{"formula": "Cu2HfTiO6", "sg": "I4mm", "xc": "ML-r2SCAN shifted to the HSE06 gap + SOC", "birefringence at 589 nm": 0.187}
{"formula": "ZrNb13N", "sg": "P4/mmm", "xc": "ML-r2SCAN", "bulk over shear modulus": 5.20}